Calculated results with some random noise added

[approximate HSE06] Y3Al5O12, Li_i with charge +1, garnet: hopping barrier for long-range diffusion (in all three dimensions) = 0.33 eV
[approximate r2SCAN] SiO2 in P3221, Li in interstitial configuration in the +1 charge state, α-quartz: energy barrier for diffusion (excluding formation) (along [0 0 1]) = 0.19 eV
[approximate HSE06] Hf0.5Zr0.5O2 in hafnia's polar orthorhombic form, with Hf and Zr in alternate (001) planes, Br_i [+1]: migration barrier (along [0 0 1]) = 1.43 eV
[approximate r2SCAN] WS2 in P63/mmc, hafnium migration by the interstitial mechanism, bulk 2H, charge 0 (remark: In r2SCAN a form with the displaced host atom further from the guest, or the host further rearranged, lies up to 0.2 eV below the lowest compact form; If the spin changes on the way, to 2 unpaired electrons, the barrier in r2SCAN could be as low as 0.64 eV; If the spin changes on the way, to 2 unpaired electrons, the barrier in HSE06 could be as low as 0.69 eV): migration barrier (within the (0 0 1) plane) = 0.9 eV
[approximate r2SCAN] SiC, vacancy-assisted B on C sites (with V_C) in the +1 charge state, 3C: migration energy (in all three dimensions) = 5.89 eV
[approximate r2SCAN] Ir in Fm-3m, carbon migration by the interstitial mechanism, fcc: migration barrier (in all three dimensions) = 1.67 eV
[approximate r2SCAN] MoS2 in P63/mmc, +1 state of Co on interstitial sites, bulk 2H, unpaired electrons: 2: diffusion barrier (within the (0 0 1) plane) = 0.94 eV
[approximate HSE06] YOF in R-3m, diffusing La interstitials in the +3 charge state, rhombohedral (remark: In r2SCAN the search met a form with two or more host atoms on other elements' sites, 3.7 eV under the path's top): migration enthalpy (within the (0 0 1) plane) = 4.04 eV
[approximate r2SCAN] zinc-blende GaP, +1 state of Au(i): diffusion barrier (in all three dimensions) = 0.75 eV
[approximate r2SCAN] WSe2, interstitial Zr atoms in charge state +2, bulk 2H, unpaired electrons: 2 (remark: r2SCAN's barrier changed by -0.15 eV from the smaller supercell to the larger, so it may not be converged in the cell's size): migration energy (within the (0 0 1) plane) = 1.07 eV
[approximate r2SCAN] TiO2 in I41/amd, N interstitial carrying total charge +3, anatase: migration barrier (in all three dimensions) = 1.64 eV
[approximate r2SCAN] GaAs in F-43m, W in interstitial configuration [0], zinc-blende (remark: At the highest saddle the closed shell isn't the lowest electronic state; If the spin changes on the way, to 2 unpaired electrons, the barrier in r2SCAN in the smaller cell could be as low as 1.54 eV): migration barrier (in all three dimensions) = 1.94 eV
[approximate r2SCAN] Si3N4, diffusing Ge interstitials in charge state 0, β-phase: migration barrier (along [0 0 1]) = 0.05 eV
[approximate r2SCAN] HfO2, -1 state of Br atom at an interstitial site, polar orthorhombic (remark: In r2SCAN a form with the displaced host atom further from the guest, or the host further rearranged, lies up to 0.3 eV below the lowest compact form): rate-limiting migration barrier (along [0 0 1]) = 1.1 eV
[approximate r2SCAN] SiGe in F-43m, 0 state of Ar in interstitial configuration, ordered zinc-blende: energy barrier for diffusion (excluding formation) (in all three dimensions) = 1.35 eV
[approximate HSE] SrTiO3 in I4/mcm, vanadium migration by the interstitial mechanism, tetragonal, charge +5: ΔE_m for 3D migration = 2.4 eV